Estimated by a model fitted to DFT

According to surrogate r2SCAN+rVV10, P63mc InN(0001)A on P4/ncc Sr3SiO5(101) has a work of separation of 1.86 J/m².
At the surrogate r2SCAN+rVV10 level, Cmcm HfGe2(010) on Pnma GdGaO3(100) (remark: this method failed a lab check: work of separation) shows a work of separation of 1.8 J/m².
According to surrogate r2SCAN+rVV10, I4/mmm Sr3Ti2O7(001) on P-3m1 La2O2S(01-11) has a work of separation of 1 J/m².
According to surrogate r2SCAN+rVV10, I4/mmm Y2BiO2(101) on R-3m RbYS2(11-20) (remark: this method failed a lab check: work of separation) has a work of separation of 0.94 J/m².
At the surrogate r2SCAN+rVV10 level, Fd-3m Fe3O4(100) on Pm-3m Pd3Sn(110) shows a work of separation of 1.73 J/m².
According to surrogate r2SCAN+rVV10, Ru(0001) on SiO2(100) (rutile structure) (remark: this method failed a lab check: a work of adhesion's change between two substrates) has a work of separation of 0.48 J/m².
According to surrogate r2SCAN+rVV10, Fm-3m Ag(110) on P63/mmc Co(10-10) has a work of separation of 2.93 J/m².
According to surrogate r2SCAN+rVV10, P42/mnm MoO2(101) on R-3m NaScO2(0001) (remark: this method failed a lab check: work of separation) has a work of separation of 0.69 J/m².